Machine-learning estimates, not calculations

[ML-r²SCAN+rVV10] orthorhombic Zr2Se(010) deposited on rhombohedral MoB2(01-12): work of separation (WoS) = 3.51 J m⁻²
[ML-r²SCAN+rVV10] hexagonal YCu5(11-21) deposited on hexagonal NbB2(10-11): work of separation (WoS) = 3.2 J m⁻²
[ML-r²SCAN+rVV10] Pnma Ru2Si(001) on Cmc21 Bi2SiO5(100) (remark: this method failed a lab check: work of separation): work of separation (WoS) = 2.23 J m⁻²
[ML-r²SCAN+rVV10] tetragonal TiSb2(110) deposited on tetragonal CuAl2(211): work of separation (WoS) = 1.91 J m⁻²
[ML-r²SCAN+rVV10] Cd(0001) on Mo2B(101) (CuAl2 structure) (remark: this method has passed no lab check, and failed one on pairs that react): interfacial cleavage energy = 2.4 J m⁻²
[ML-r²SCAN+rVV10] hexagonal WC(10-10) deposited on orthorhombic ScGe2(021): work of separation (WoS) = 2.68 J m⁻²
[ML-r²SCAN+rVV10] orthorhombic ZrTe5(010) deposited on trigonal BaMg2As2(0001) (remark: this method failed a lab check: work of separation): work of separation (WoS) = 0.34 J m⁻²
[ML-r²SCAN+rVV10] film of Li(110) on HfO2(210) (polar orthorhombic hafnia structure) (remark: this method failed a lab check: a work of adhesion's change between two substrates): interfacial cleavage energy = 1.55 J m⁻²